Estimated by a model fitted to DFT

ML-predicted HSE06 predicts that Ag on Si's site next to B on Si's site in zinc-blende SiGe (an ordered alloy) (remark: shallow levels aren't counted) has a transition level for -2/-3 relative to the VBM of 1.07 eV.
ML-HSE06 predicts that the 1NN complex of a single As atom replacing Si with a single Re atom replacing Si in 4H-SiC (remark: shallow levels aren't counted) has a E(+2/+1) − E_VBM of 1.38 eV.
surrogate HSE06 predicts that Si on O's site next to interstitial H in anatase TiO2 (remark: shallow levels aren't counted) has a thermodynamic +3/+1 level above the valence band of 2.83 eV.
ML-predicted HSE06 gives the N_O-Fe_i pair in rhombohedral LaAlO3 (remark: shallow levels aren't counted) a thermodynamic charge transition level (+4/+3) from the valence band of 0.73 eV.
ML-predicted HSE06 gives the K_Hf substitutional defect adjacent to substitutional Mn on the Hf site in Hf0.5Zr0.5O2 in hafnia's polar orthorhombic form, with Hf and Zr in alternate (001) planes (remark: shallow levels aren't counted) a E(-4/-5) − E_VBM of 3.53 eV.
ML-predicted HSE06 predicts that O occupying one N site next to a single Fe interstitial in wurtzite AlN (remark: shallow levels aren't counted) has a (+2/+1) level measured from the valence band maximum of 2.47 eV.
ML-estimated HSE06 gives a single Si vacancy with the Al_Si substitutional defect as its nearest neighbour in alpha-quartz SiO2 (P3221) (remark: shallow levels aren't counted) a thermodynamic charge transition level (-1/-2) from the valence band of 4.63 eV.
surrogate HSE06 predicts that Fe on W's site next to Mo on W's site in 2H-WSe2 (P63/mmc) (remark: shallow levels aren't counted) has a ε(0/-2) above the valence band maximum of 1.1 eV.